Estimates, from a fitted model

For each compound: ML-estimated total thermal conductivity [W/(m K)]; ML-estimated θ_D [K]; ML-estimated volume per atom [Å³]; ML-estimated modulus of compression [GPa]
RbZnCl3 = 0.72, 174, 28.2, 15.6
InTe9Pb3I2Br3 = 0.388, 133, 35.0, 22.6
Na2SrCo2F10 = 1.74, 341, 13.25, 47.4
InCo2Cu = 41.8, 302, 13.37, 146
NaTmPdS4 = 1.94, 248, 21.2, 53
TiGa4O8 = 4.79, 570, 10.98, 161
Pb0.5Sn0.5Se (Pnma, No. 62) = 0.63, 174, 27.4, 37.7
PtTeBrCl = 1.35, 158, 24.8, 38.8
K3FeS3 = 1.55, 229, 27.6, 22.7
Ba4Nd3O10Y = 1.03, 338, 18.22, 98
Lu0.45KCo0.55F4 = 1.62, 311, 14.78, 49.1
Sr1.008Mg0.984Fe0.005Mn0.003C1.8Li0.2O6 = 3.37, 491, 11.16, 86
ZnSnP1.89As0.11 = 5.5, 356, 22.7, 71
HfFeSb = 10.0, 291, 18.41, 126
Sn2P2Se3S2 = 1.08, 187, 24.5, 26.0
AgReSe4 (I41/a) = 1.11, 167, 22.6, 42.1
Zn0.81Fe0.19Se (F-43m, No. 216) = 3.73, 259, 22.7, 60
Ca3Ga2As4 (Pnnm, No. 58) = 1.97, 296, 24.0, 52
Zr3Pd3O4 = 6.5, 332, 13.22, 182
tribarium diantimonide = 0.95, 158, 42.0, 29.4
Nb4GeTe4 (Pbam, No. 55) = 1.25, 230, 24.5, 56
Co0.068Ag0.3BiTe2Rh0.612 = 0.60, 168, 27.1, 54
Mn3Si2S6 = 2.93, 287, 19.87, 42.8
ScTiSe3 = 1.63, 262, 22.1, 52
Ta0.8C0.2N0.927 = 25.7, 494, 10.41, 334
Cd0.32Zn0.68Te (F-43m) = 3.19, 198, 29.6, 46.9
Al2BaGeTe6 = 0.60, 174, 33.5, 24.4
Sn0.8Hf0.2PbS2 = 0.475, 200, 25.2, 39.8
Rb9BiTe6 = 0.53, 124, 44.5, 14.7
Se0.8P0.2 = 1.67, 151, 27.5, 13.6
Ca2C0.63Si0.37 = 1.96, 376, 24.9, 45.8
Ag3SnSb7 = 7.7, 178, 26.7, 54